# Estimates from a network trained on simulations for known or invented materials (not calculations)

formula; functional; remark; density [g/cm³]
a-Ti0.68Mg0.32Ox; ML-r2SCAN+rVV10; a learned potential made the glass; 3.74
amorphous Si60Zn34Al6 oxide; ML-r2SCAN+rVV10; a learned potential made the glass; 3.08
a-Hf0.49W0.23Si0.17Ti0.11Ox; ML-r2SCAN+rVV10; a learned potential made the glass; 6.49
nickel-boron metallic glass (80 at.% Ni and 20 at.% B); ML-r²SCAN; a learned potential made the glass; 8.47